The numbers that follow are not calculations or measurements: all are machine-learned estimates of what the specified method would give. Some random noise has been added.

System: a B_{C}-Zn_{C} pair in cubic diamond (C); functional: ML-predicted HSE06; association energy (positive = bound) for neutral pair from neutral constituents: 1.3 eV.
For the Ru_{Hf}–Ag_{i} pair in orthorhombic hafnium oxide (HfO2) (Pca21, #29), the ML-predicted HSE06 binding energy Eb for neutral pair from neutral constituents (isolated defects minus complex) is 5.2 eV.
With exchange and correlation described by ML-predicted HSE06, the total binding energy (fully separated minus clustered, neutral charge states throughout) for a vacant site bordered by two Zn and two N in substitutional positions in α-Ge is 4.8 eV.
As for the Au(001)/RuSi(110) interface with a sheet density of 8.4e14 B atoms per cm² (remark: not checked against measurements), the impurity-modified work of separation with ML-predicted r2SCAN comes out at 2.1 J m⁻².
Method: ML-predicted HSE06; property: pairwise binding energy; structure: the nearest-neighbour configuration of the H_S substitutional defect and an extra B atom on the monolayer in ML MoS2 (remark: all defects neutral); value: 2.5 eV.
What does ML-predicted HSE06 give for the complex binding energy for neutral pair from neutral constituents (> 0 is attractive) of the complex formed by a F atom occupying an O lattice site and a Sb atom occupying a Ge lattice site (F(O)–Sb(Ge)) in quartz-type germania? 1.48 eV.
For the silicon-vacancy pair (Si_Ce–V_O) in fluorite CeO2, the binding energy for neutral defects (positive if bound) expected from ML-predicted HSE06 is 0.9 eV.
